Learned estimates of DFT results for materials that may not exist (not first-principles results):

Task: estimate the ML-r²SCAN+rVV10 result for Ac5Rb3Se8 [R-3m].
Answer: unscreened plasma energy of the conduction electrons 2.64 eV

Q: What does ML-r²SCAN+U give for Mn₄Cu₃ErO₁₂ [Im-3]?
A: The unscreened plasma energy of the conduction electrons is 2.06 eV.

Q: What does ML-r²SCAN+rVV10 give for Sn8PoTe7Au14 [Pmmn]?
A: The unscreened plasma energy of the conduction electrons is 4.08 eV.

Task: estimate the ML-r²SCAN result for GaNi₂La₄Ge₄ [C2/m].
Answer: unscreened plasma energy of the conduction electrons 2.28 eV

Q: What does ML-r²SCAN+rVV10 give for Bi₂La₄PN₂ [C2/m]?
A: The unscreened plasma energy of the conduction electrons is 2.13 eV.

Task: estimate the ML-r²SCAN result for Y2AuGa8 [P4/mmm].
Answer: unscreened plasma energy of the conduction electrons 5.35 eV

Q: What does ML-r²SCAN give for Pt₄Sn₄Fe [I4/mmm]?
A: The unscreened plasma energy of the conduction electrons is 4.23 eV.

Task: estimate the ML-r²SCAN result for NiCoZn₂ [P4/mmm].
Answer: unscreened plasma energy of the conduction electrons 4.64 eV

Q: What does ML-r²SCAN give for RhCoTiSc [F-43m]?
A: The unscreened plasma energy of the conduction electrons is 3.85 eV.

Q: What does ML-r²SCAN give for AuPt₄ [R-3m]?
A: The unscreened plasma energy of the conduction electrons is 6.73 eV.

Task: estimate the ML-r²SCAN result for Ga₂In₂Mg₇ [C2/m].
Answer: unscreened plasma energy of the conduction electrons 5.78 eV

Q: What does ML-r²SCAN give for RuMgNbSi [F-43m]?
A: The unscreened plasma energy of the conduction electrons is 4.30 eV.

Task: estimate the ML-r²SCAN result for Pt₈Sc₃Ca [R3m].
Answer: unscreened plasma energy of the conduction electrons 3.52 eV

Q: What does ML-r²SCAN+U give for Zn₂LuO₄ [Fd-3m]?
A: The unscreened plasma energy of the conduction electrons is 1.84 eV.

Q: What does ML-r²SCAN give for W₆V₁₅Nb₄Ta₂ [P-1]?
A: The unscreened plasma energy of the conduction electrons is 4.08 eV.

Task: estimate the ML-r²SCAN result for Fe₄Ta₃Li [P4/mmm].
Answer: unscreened plasma energy of the conduction electrons 2.75 eV

Q: What does ML-r²SCAN give for PdNi₄W [F-43m]?
A: The unscreened plasma energy of the conduction electrons is 3.24 eV.

Task: estimate the ML-r²SCAN+U result for Mn₄Ba₃DyO₁₂ [Im-3].
Answer: unscreened plasma energy of the conduction electrons 2.45 eV

Q: What does ML-r²SCAN give for Ag₂Ni₅Ir [I4/mmm]?
A: The unscreened plasma energy of the conduction electrons is 4.60 eV.

Task: estimate the ML-r²SCAN result for Zn₂Cu₂Ti [Cmmm].
Answer: unscreened plasma energy of the conduction electrons 5.35 eV

Q: What does ML-r²SCAN give for Pd₂Mg₂Zr₃ [C2/m]?
A: The unscreened plasma energy of the conduction electrons is 2.88 eV.

Task: estimate the ML-r²SCAN result for Ag₂₄Ni₉K₂Cs₆ [Cm].
Answer: unscreened plasma energy of the conduction electrons 2.43 eV

Q: What does ML-r²SCAN give for La12Co5Zn [Immm]?
A: The unscreened plasma energy of the conduction electrons is 2.02 eV.

Task: estimate the ML-r²SCAN result for CuPd₃Y₃ [Imm2].
Answer: unscreened plasma energy of the conduction electrons 3.60 eV